# Properties predicted by machine learning (not simulated directly)

interface of In₀.₁₂₅Al₀.₄₃₇₅Ga₀.₄₃₇₅As with In₀.₀₆₂₅Al₀.₉₃₇₅As₀.₅P₀.₅, (001) orientation, at the in-plane lattice constant of AlAs₀.₉₃₇₅P₀.₀₆₂₅ by ML-HSE06 with spin–orbit coupling (remark: this method failed a lab check) -> electron barrier from the first layer into the second -0.34 eV
Np₂Mg₆PuSb₆ in Pmm2, orthorhombic by ML-r²SCAN+rVV10 -> bulk modulus 51.3 GPa
BaCs₆Br₈ in Fm3̄m, cubic by ML-r²SCAN+rVV10 -> estimated band gap 4.92 eV
amorphous Al₂O₃-SiO₂-MgO (molar ratio 50.4:37.6:12) by ML-r2SCAN meta-GGA (remark: a learned potential made the glass) -> formation energy -3.05 eV/atom
(101̄1)-oriented Zn₂CaP₂ surface in P3̄m1, trigonal by ML-r2SCAN meta-GGA -> ionization potential 3.99 eV
ScRe₂/aluminum arsenide (001) Schottky contact by ML-r2SCAN meta-GGA -> interface energy 0.58 J/m²
amorphous Hf₀.₄₉B₀.₂₈Zr₀.₂₃O₁.₂₈N₀.₃₈ by ML-r²SCAN+rVV10 (remark: a learned potential made the glass) -> formation energy -2.93 eV/atom
Zr₂ON₂ in Fddd, orthorhombic by ML-r2SCAN meta-GGA -> mean lattice thermal conductivity with one isotope of each element at 300 K by the Boltzmann equation in r2SCAN 13.1 W/(m K)
amorphous Si55H31Nb14 at 2.247 g/cm³ by ML-r2SCAN meta-GGA (remark: a learned potential made the glass) -> static dielectric constant 16.2
(001)-oriented SnNi₃HfP₂ surface in P4/nmm, tetragonal by ML-RPBE -> adsorption energy of H by RPBE 0.12 eV
Ir in P6₃/mmc, hexagonal, Y in dilute solid solution by ML-r2SCAN meta-GGA -> heat of solution from its element -0.66 eV
Zn2Sn in Pnma, Zn and Sn on each other's sites, charge: 0 by ML-r2SCAN meta-GGA -> energy to exchange two nearby atoms 0.39 eV